ML estimates for materials that may not exist (not calculations).

Q: What does ML-r²SCAN+rVV10 give for triclinic Rb2Hf3SeO6 (#2)?
A: The hole mass is 1.71 m_e.